Estimates, from a fitted model

For each compound: ML-estimated band gap [eV]; ML-estimated incompressibility [gigapascals]; ML-estimated T_m [kelvin]
Ni2Ba(ClO)2 | 2.86 52 1400
Se0.97Si0.03O | 3.12 23 560
CrSCl | 1.62 20 1100
MgZr0.24Ti0.76O3 | 3.86 160 1900
Tl3CeAs2S8 | 1.76 25 840
GeS1.83Se0.17 | 3.04 20 980
Cd0.67Zn0.33Se | 1.96 56 1400
Eu2H3I | 2.03 28 1100
Cd0.85Ba0.15O | 2.47 120 1600
Sr2Ni0.1Cu0.9Cl2O2 (I4/mmm, no. 139) | 2.02 62 1400
P-1 GaWBr3O2 | 2.23 19 790
Ag2In2SnSe6 | 1.30 33 990
Zn0.8Ni0.2B2O4 | 5.40 200 1500
Ca2PdO3 | 1.63 120 2100
SrSnO2 | 2.38 53 1400
Pr4Mg2NiSe2O7 | 2.03 110 2000
AlHgO2 | 2.74 120 1500
Gd2CdS4 | 2.51 72 1700
Sn0.63Co0.37O2 | 1.62 180 1600
Ag0.85Li0.15Cl | 3.27 37 670
Al0.24Cd0.76Sb0.45Te0.55 | 1.32 46 1100
KGe2N3 (Cmc21, no. 36) | 3.34 140 1500
CsDyHgSe3 | 2.46 28 1300
Bi2S0.25Te2.75 (R-3m, no. 166) | 0.21 36 850